| crystal | space group | system | method | remark | result |
|---|---|---|---|---|---|
| (211) Os2Si surface | I4/mcm | - | ML-DFT (r2SCAN) | - | vacuum work function 4.97 eV |
| β-In0.25Al0.75GaO3/β-In0.5Al1.5O3 heterostructure (substrate: β-Ga2O3(001)) | - | - | an ML model of a dielectric-dependent hybrid with spin–orbit coupling | this method failed a lab check | valence band offset (β-Al0.75In0.25GaO3 relative to β-Al1.5In0.5O3) 0.23 eV |
| ordered Mg0.5Cd0.5Se | P-4m2 | Tm on the Cd site (Tm_Cd) | ML-DD-RSH-CAM | further charges may be stable; 4f levels left out | E(1+/0) - E_VBM 3.12 eV |
| SiS2 | P-3m1 | interstitial O | an ML model of the study of a defect (r²SCAN+rVV10, against HSE06's band edges) | further charges may be stable | defect formation enthalpy at mid-gap E_F under the growth conditions most favourable to the defect 2.18 eV |
| a-SiO2/a-HfO2 (Tl oxide layer, 10.9×10¹⁴ cations cm⁻²) | - | - | ML-DFT (r2SCAN) | a learned potential made the glass; this method failed a lab check; the HfO2 is largely crystalline | ΔV_T -1.157 V |
| Ni3P(110) [I-4] deposited on Al2O3(100) [C2/m] | - | - | ML-r²SCAN+rVV10 | this method failed a lab check | work per unit area to separate the interface into two free surfaces 0.71 J/m² |
| amorphous gallium titanium oxynitride (Ga0.82Ti0.18O0.932N0.439) | - | - | ML-DFT (r2SCAN) | a learned potential made the glass | energy of formation -1.84 eV per atom |
| ordered W2.5Mo0.5Al | P-4m2 | - | ML-DFT (r2SCAN) | - | modulus of elasticity in shear 150 GPa |
| PtSn2(111) [Fm-3m]/C(111) [Fd-3m], fit 2 | - | - | ML-r²SCAN+rVV10 with HSE06 band edges | this method failed a lab check | Φ_Bn 4.21 eV |
| AlSb0.875As0.125/ZnTe0.6875Se0.3125 heterostructure (substrate: InAs0.75P0.25(001)) | - | - | ML-HSE06 with spin–orbit coupling | this method failed a lab check | valence band offset (AlAs0.125Sb0.875 relative to ZnSe0.3125Te0.6875) 0.48 eV |
| (110) CdFeO3 surface | Pm-3m | - | ML-DFT (r2SCAN) | - | vacuum work function 6.08 eV |
| Ba3Fe3Ni9Ag2Rh6 | P-6m2 | - | ML-DFT (r2SCAN) | - | plasma energy ħω_p 2.89 eV |